Estimates, from a fitted model

Columns: ML-estimated thermal conductivity [W m⁻¹ K⁻¹]; ML-estimated bulk modulus K [gigapascals]
ScBa3RhO6: 1.54 117
Zr0.92Ni0.08CoSi (space group No. 216): 6.5 165
Al0.93B0.07N: 19.2 217
Mg16Mn2Sn6Ge3: 2.28 50.0
KBiTe2: 0.78 28.4
RbLaRu2O6: 3.09 149
Li4GaTaSe6: 1.17 30.4
Sr0.2Ba0.8TiS3: 0.422 58
Mg3NbFe3(SiO7)2: 2.92 135
Li2SbS3: 1.54 29.1
SrMo2O7 (space group No. 2): 2.06 45.7
Ba4PdS6: 1.07 47.2
Yb0.72Lu0.28VO4 (space group No. 141): 4.30 145
AgLaSTe: 0.97 53
AgBiSeCl2: 0.408 42.2
ZnSnAs1.44P0.56 (space group No. 122): 3.12 64
Zr1.12Ir0.98Sb0.18Bi0.72 (space group No. 216): 4.29 153
SrInN: 19.2 60
CoCeSn: 2.54 77
Mg2Ge0.87Si0.13: 4.08 54
HoBi2ClS4: 0.69 50.0
Nb2V4O15: 3.78 70
Ti1.007S1.95Se0.05: 4.69 45.6
Sr6P10Mg3CrSn3: 1.33 52